formula	symmetry	system	method	remark	result
Ba$_2$As$_2$O$_5$ (100)	P2$_1$/c	-	ML-r2SCAN meta-GGA	-	ionization potential 5.19 eV
LiEr(SO$_4$)$_2$	P2$_1$/c	-	ML-r2SCAN meta-GGA	-	formation energy per atom -2.27 eV/atom
AlAs	F-43m	Si on Al's site, in the growth that favours it most	ML-r2SCAN with HSE06 band edges	further charges may be stable	E$_{form}$ (E$_F$ at midgap) 0.33 eV
Ba$_2$GaBi$_4$ intermetallic	I4/mmm	-	ML-r2SCAN+rVV10	-	estimated VBM–CBM gap 0.00 eV
manganese indium gallium oxide (MnIn$_2$GaO$_6$)	P-6m2	-	ML-r2SCAN meta-GGA	-	electronic dielectric constant 5.03
AgMg$_2$Sn$_3$ intermetallic	P6$_3$/mmc	-	ML-r2SCAN meta-GGA	-	plasma energy ħω_p 5.80 eV
Gd$_2$Zn$_{17}$ intermetallic	R-3m	-	ML-r2SCAN meta-GGA	-	estimated VBM–CBM gap 0.00 eV
amorphous Tm0.9Si0.1O1.55 on GaN	-	-	ML-r2SCAN with hybrid band edges	a learned potential made the glass; this method failed a lab check; 4f levels left out	conduction band discontinuity (insulator relative to the semiconductor) 1.72 eV
spinel Sc$_2$ZnS$_4$ (111)	-	-	ML-r2SCAN meta-GGA	-	specific surface energy 0.80 J m-2
NdMg$_2$(100) [Fd-3m] on a LaAsTe(001) [Pnma] substrate	-	-	ML-r2SCAN+rVV10 with HSE06 band edges	this method failed a lab check; 4f levels left out	Schottky barrier to the conduction band -0.12 eV
CdHBr bilayer	-	-	ML-r2SCAN+rVV10	this method failed a lab check	work of separation W$_{sep}$ 0.220 J m-2
Rb$_8$HfSc$_2$SnO$_{11}$	C2/m	-	ML-r2SCAN meta-GGA	-	bulk modulus B$_0$ 74 GPa
Li2(BF4)F	P63/mmc	(10-13) surface, from the bulk band edges	ML-HSE06 hybrid DFT	-	ionization potential 10.77 eV
VZnSn10HgRh5	P4mm	-	ML-r2SCAN meta-GGA	-	plasma energy ħω_p 2.54 eV
2L-CdAu$_2$S$_4$ (SG 160)	-	-	ML-r2SCAN+rVV10	this method failed a lab check	work of separation W$_{sep}$ 0.354 J m-2
Ga$_2$Ge$_5$N$_3$	R-3m	neutral Ga monovacancy, Ga-rich conditions	ML-r2SCAN meta-GGA	-	formation energy 2.04 eV